Task: estimate the ML-r²SCAN result for CrFeAl4 [P4/mmm].
Answer: intraband plasma frequency 1.78 eV

Task: estimate the ML-r²SCAN result for Ra2In9Cu3Si6Ag2 [Cm].
Answer: intraband plasma frequency 3.13 eV

Task: estimate the ML-r2SCAN+rVV10 result for La8GeP3Te4 [R-3m].
Answer: intraband plasma frequency 3.22 eV

Q: What does ML-r²SCAN give for La2CuMg [P4/mmm]?
A: The intraband plasma frequency is 3.91 eV.

Task: estimate the ML-r²SCAN result for Y2Pd2Ge3 [Cmcm].
Answer: intraband plasma frequency 2.60 eV

Task: estimate the ML-r²SCAN result for HfZrTiNi4Sb4 [Pm].
Answer: intraband plasma frequency 1.04 eV

Q: What does ML-r²SCAN give for La2PtSi3 [Cm]?
A: The intraband plasma frequency is 2.77 eV.

Task: estimate the ML-r²SCAN result for Sc4AuAsTe2 [P2/m].
Answer: intraband plasma frequency 2.62 eV

Task: estimate the ML-r²SCAN result for Mg5Zr2Fe [I4/mmm].
Answer: intraband plasma frequency 3.05 eV

Q: What does ML-r²SCAN give for Ba3Nb4Co8AsN6 [Fd-3m]?
A: The intraband plasma frequency is 1.52 eV.

Q: What does ML-r²SCAN give for TbTa2Ga4 [P-6m2]?
A: The intraband plasma frequency is 3.21 eV.

Q: What does ML-r2SCAN+rVV10, from the Fermi surface give for BiSb [I4mm]?
A: The average plasma frequency is 1.36 eV.

Q: What does ML-r²SCAN give for Pt3GeBi2 [Cmcm]?
A: The intraband plasma frequency is 5.05 eV.

Q: What does ML-r²SCAN give for Cu6FeGeS8 [Fm-3m]?
A: The intraband plasma frequency is 2.39 eV.

Task: estimate the ML-r²SCAN result for MnNbAu [P21/m].
Answer: intraband plasma frequency 2.92 eV

Task: estimate the ML-r²SCAN result for TiFeB2 [Pnma].
Answer: intraband plasma frequency 1.98 eV

Q: What does ML-r²SCAN give for Hf5In2Ga2 [Cmce]?
A: The intraband plasma frequency is 2.54 eV.

Q: What does ML-r²SCAN give for Zr16Ga3BC9N3 [P-3m1]?
A: The intraband plasma frequency is 2.68 eV.

Q: What does ML-r²SCAN give for YSnOSe2 [P4/nmm]?
A: The intraband plasma frequency is 4.08 eV.

Task: estimate the ML-r²SCAN result for La2Mg6NbGa2 [Amm2].
Answer: intraband plasma frequency 2.41 eV

Task: estimate the ML-r²SCAN result for Fe3Pd4Au [P4/mmm].
Answer: intraband plasma frequency 5.98 eV

Task: estimate the ML-r²SCAN result for Y4P3In [R-3m].
Answer: intraband plasma frequency 3.05 eV

Task: estimate the ML-r²SCAN result for YAuIn [P-62m].
Answer: intraband plasma frequency 3.43 eV

Task: estimate the ML-r2SCAN+rVV10 result for CaPd2Sb [P4/mmm].
Answer: intraband plasma frequency 4.92 eV